# ML estimates for materials that may not exist (not simulated directly)

Formula; Space group; System; Functional; Result
Sr2SnZn2(100) surface; Immm; -; an ML model of the study of adsorption in HSE06 (starting from r²SCAN's structures); adsorption energy of O by HSE06 -1.59 eV
Y3Ga7Al2(041) surface; Cmmm; -; ML-RPBE; adsorption energy of H by RPBE -0.14 eV
Zr4Sc8Cu3Sn3(11-20) surface; R3m; -; ML-r2SCAN meta-GGA; adsorption energy of H by r2SCAN -1.32 eV
Fe5Si2B(001) surface; I4/mcm; -; ML-RPBE; adsorption energy of COOH by RPBE -0.87 eV
Zr4Ru3Pd; Pmmm; (102) surface; an ML model of the study of adsorption in HSE06 (starting from r²SCAN's structures); adsorption energy of H by HSE06 -1.05 eV
ZnSi23SnPt3; Pmm2; (110) surface; ML-RPBE; adsorption energy of F by RPBE -1.34 eV
Y3AlGa7Ag11O22(010) surface; P1; -; ML-RPBE; adsorption energy of H by RPBE -0.29 eV
Sc4Cr2Ga3C3; C2/c; (111) surface; ML-RPBE; adsorption energy of C by RPBE 1.76 eV
CuFe3O6(001) surface; I4_1/amd; -; ML-RPBE; adsorption energy of O by RPBE 2.81 eV
In10Ga5Te3P9S6(201) surface; Pmm2; -; ML-r2SCAN meta-GGA; adsorption energy of F by r2SCAN -0.67 eV
La7WN8(10-10) surface; P6_3mc; -; ML-RPBE; adsorption energy of CO by RPBE -1.39 eV
Cs4Tb4ThTaSe3N3; C2; (100) surface; ML-RPBE; adsorption energy of N by RPBE -0.44 eV
Li7Al3; C2/m; (10-3) surface; an ML model of the study of adsorption in HSE06+D4 (starting from r²SCAN's structures); adsorption energy of H2O by HSE06+D4 -0.82 eV
Ta2N3Cl(100) surface; Fmmm; -; ML-RPBE; adsorption energy of Cl by RPBE 0.63 eV
Ag2CdSiS4(01-12) surface; P-3m1; -; ML-RPBE; adsorption energy of OH by RPBE 0.65 eV
V9Ir6Pd2Rh(201) surface; P4/mmm; -; an ML model of the study of adsorption in HSE06 (starting from r²SCAN's structures); adsorption energy of H by HSE06 -0.97 eV
Ni2ZrGa; P63/mmc; (11-22) surface; ML-RPBE; adsorption energy of C by RPBE 1.71 eV
Ce3Co4Zn4(001) surface; Immm; -; ML-RPBE; adsorption energy of N by RPBE -1.37 eV
NbIr4Ge3; Im-3m; (110) surface; ML-r2SCAN meta-GGA; adsorption energy of OH by r2SCAN -0.88 eV
Al4Ga8Fe10C7(10-11) surface; R-3m; -; ML-r2SCAN meta-GGA; adsorption energy of O by r2SCAN -0.96 eV
CaNiY3(131) surface; Cmmm; -; ML-r2SCAN meta-GGA; adsorption energy of H by r2SCAN -1.12 eV
CaPtCd; Pnma; (101) surface; ML-r2SCAN meta-GGA; adsorption energy of O by r2SCAN -0.68 eV
La2Al3Sn3(012) surface; Pmmm; -; an ML model of the study of adsorption in HSE06 (starting from r²SCAN's structures); adsorption energy of S by HSE06 -1.86 eV
FePt3Al4(111) surface; Im-3m; -; ML-r2SCAN meta-GGA; adsorption energy of F by r2SCAN -1.37 eV
Ca2YSbO6(010) surface; Pc; -; ML-r2SCAN meta-GGA; adsorption energy of NH3 by r2SCAN -1.55 eV
Li3InCo8Ge4(110) surface; Pm-3m; -; ML-RPBE; adsorption energy of O by RPBE -0.75 eV
ScZn2In(111) surface; Pmm2; -; ML-r2SCAN meta-GGA; adsorption energy of NH3 by r2SCAN -1.04 eV
CaPt2InSi; P4/nmm; (001) surface; an ML model of the study of adsorption in HSE06+D4 (starting from r²SCAN+rVV10's structures); adsorption energy of H by HSE06+D4 -0.38 eV
MnCoPtIn; P4/nmm; (201) surface; ML-RPBE; adsorption energy of OH by RPBE -0.25 eV
CaMg3Cu2(10-11) surface; P6/mmm; -; an ML model of the study of adsorption in HSE06 (starting from r²SCAN's structures); adsorption energy of H by HSE06 -0.49 eV
Co2AlGe2(01-11) surface; P-3m1; -; ML-RPBE; adsorption energy of H by RPBE -0.08 eV
ZrMn6Si6; P6/mmm; (21-31) surface; ML-RPBE; adsorption energy of O by RPBE -1.15 eV